Estimates for ideal, clean interfaces

{"compound": "Cu(111)/ThIr₅(0001)", "method": "ML-predicted r2SCAN+rVV10", "work of interfacial separation [J/m2]": 4.14}
{"compound": "MgBr₂(0001)/CdO(100)", "method": "ML-predicted r2SCAN+rVV10", "work of interfacial separation [J/m2]": 0.34}
{"compound": "TaSi₂(10-10)/LaPd₃(110)", "method": "ML-predicted r2SCAN+rVV10", "work of interfacial separation [J/m2]": 3.73}
{"compound": "Ac(100)/Ni₂Si(100)", "method": "ML-predicted r2SCAN+rVV10", "work of interfacial separation [J/m2]": 3.07}
{"compound": "bcc W(110)/HfTe₅(010)", "method": "ML-predicted r2SCAN+rVV10", "work of interfacial separation [J/m2]": 1.56}
{"compound": "LiPb(10-11)/SrSiO₃(11-1)", "method": "ML-predicted r2SCAN+rVV10", "remark": "this method failed a lab check: work of separation", "work of interfacial separation [J/m2]": 0.87}
{"compound": "P6/mmm YSi2(11-20) on I4/mcm V5Si3(100)", "method": "ML-predicted r2SCAN+rVV10", "work of interfacial separation [J/m2]": 3.52}
{"compound": "Pm-3m TmIn3(110) on R-3m RbSmSe2(10-14)", "method": "ML-predicted r2SCAN+rVV10", "remark": "this method failed a lab check: work of separation", "work of interfacial separation [J/m2]": 0.84}
{"compound": "Nb₅N₆(0001)/Ta₂Te₃(20-1)", "method": "ML-predicted r2SCAN+rVV10", "work of interfacial separation [J/m2]": 1.45}
{"compound": "LaRu₂(111)/NiSi₂(110)", "method": "ML-predicted r2SCAN+rVV10", "work of interfacial separation [J/m2]": 2.59}
{"compound": "Pb(001) coating on Si-ended La₂SiO₅(010)", "method": "ML-predicted r2SCAN+rVV10", "remark": "this method failed a lab check: a work of adhesion's change between two substrates", "work of separation (WoS) [J/m2]": 0.41}
{"compound": "La₂Si₂O₇(001)/KMgF₃(100)", "method": "ML-predicted r2SCAN+rVV10", "work of interfacial separation [J/m2]": 0.86}
{"compound": "Hf₃Te₂(001)/Cu₂ZnSiS₄(010)", "method": "ML-predicted r2SCAN+rVV10", "remark": "this method failed a lab check: work of separation", "work of interfacial separation [J/m2]": 0.34}
{"compound": "V(110)/Li₃N(11-20)", "method": "ML-predicted r2SCAN+rVV10", "remark": "this method failed a lab check: work of separation", "work of interfacial separation [J/m2]": 2.89}
{"compound": "NbAs(001)/rhombohedral GeTe(11-20)", "method": "ML-predicted r2SCAN+rVV10", "remark": "this method failed a lab check: work of separation", "work of interfacial separation [J/m2]": 2.89}
{"compound": "Bi(0001) coating on rutile-structured GeO₂(100)", "method": "ML-predicted r2SCAN+rVV10", "remark": "this method failed a lab check: a work of adhesion's change between two substrates", "work of separation (WoS) [J/m2]": 0.34}
{"compound": "InBr(110)/V₂O₅(001)", "method": "ML-predicted r2SCAN+rVV10", "work of interfacial separation [J/m2]": 0.44}
{"compound": "Ni₅Ge₃(110)/TiAlN₂(001) [rock salt (100)]", "method": "ML-predicted r2SCAN+rVV10", "work of interfacial separation [J/m2]": 2.62}
{"compound": "PtS₂(0001)/cubic GaN(110)", "method": "ML-predicted r2SCAN+rVV10", "work of interfacial separation [J/m2]": 0.54}
{"compound": "Cu(100)/HoTl(111)", "method": "ML-predicted r2SCAN+rVV10", "work of interfacial separation [J/m2]": 2.37}
{"compound": "YNi₂(111)/Au(111)", "method": "ML-predicted r2SCAN+rVV10", "work of interfacial separation [J/m2]": 3.17}
{"compound": "Ca₃SnO(100)/CdAs₂O₆(10-10)", "method": "ML-predicted r2SCAN+rVV10", "work of interfacial separation [J/m2]": 2.01}
{"compound": "Cmcm CaTi2O4(010) on P42/mmc PtS(110)", "method": "ML-predicted r2SCAN+rVV10", "remark": "this method failed a lab check: work of separation", "work of interfacial separation [J/m2]": 1.93}
{"compound": "Cu₂CdSnS₄(001)/AgScO₂(0001)", "method": "ML-predicted r2SCAN+rVV10", "work of interfacial separation [J/m2]": 1.37}
{"compound": "V(110)/AuSn(10-10)", "method": "ML-predicted r2SCAN+rVV10", "work of interfacial separation [J/m2]": 3}
{"compound": "Cd(0001) coating on KCl(110)", "method": "ML-predicted r2SCAN+rVV10", "remark": "this method failed a lab check: a work of adhesion's change between two substrates", "work of separation (WoS) [J/m2]": 0.37}
{"compound": "ScAl₃(111)/AlPO₄(0001)", "method": "ML-predicted r2SCAN+rVV10", "remark": "this method failed a lab check: work of separation", "work of interfacial separation [J/m2]": 1.43}
{"compound": "Nb₃Al₂C(100)/Y₂Ti₂O₇(100)", "method": "ML-predicted r2SCAN+rVV10", "remark": "this method failed a lab check: work of separation", "work of interfacial separation [J/m2]": 2.21}
{"compound": "ZnSe(110)/Na₂S(110)", "method": "ML-predicted r2SCAN+rVV10", "work of interfacial separation [J/m2]": 0.47}
{"compound": "NbGe₂(0001)/BaSe₃(100)", "method": "ML-predicted r2SCAN+rVV10", "remark": "this method failed a lab check: work of separation", "work of interfacial separation [J/m2]": 1.56}
{"compound": "YPt₃(100)/PtSi(011)", "method": "ML-predicted r2SCAN+rVV10", "work of interfacial separation [J/m2]": 3.92}
{"compound": "Fm-3m Co2MnGa(100) on F-43m AlSb(100)", "method": "ML-predicted r2SCAN+rVV10", "remark": "this method failed a lab check: work of separation", "work of interfacial separation [J/m2]": 2.78}